Estimated by a model fitted to DFT

ML-predicted HSE run on ZnO, Sn_Zn-K_i (remark: shallow levels aren't counted) finished: ε(+3/+2) − Ev = 1.93 eV
ML-HSE run on CuAu-type InGaAs2, Zr_In-V_In, alloy with ordered site occupancy (remark: shallow levels aren't counted) finished: ε(0/−1) − Ev = 0.19 eV
ML-estimated HSE run on diamond (C), F_i-H_i (remark: shallow levels aren't counted) finished: ε(0/−1) − Ev = 3.65 eV
ML-predicted HSE run on cubic Sc2O3 (No. 206), Hf_Sc-F_i (remark: shallow levels aren't counted) finished: ε(+1/0) − Ev = 0.89 eV
ML-predicted HSE run on 4H-SiC, Bi_C-Mg_Si (remark: shallow levels aren't counted) finished: ε(+1/0) − Ev = 0.88 eV
estimated HSE run on rutile SnO2 (P4_2/mnm), Re-for-Sn substitution neighboring a Li-for-Sn substitution (remark: shallow levels aren't counted) finished: ε(+1/0) − Ev = 0.86 eV
ML-predicted HSE run on α-quartz SiO2 (No. 154), Y_Si-Zr_Si (remark: shallow levels aren't counted) finished: ε(0/−1) − Ev = 2.43 eV
ML-estimated HSE run on HfO2 (Pca21), Be on Hf's site next to Sr on Hf's site (remark: shallow levels aren't counted) finished: ε(−2/−4) − Ev = 2.23 eV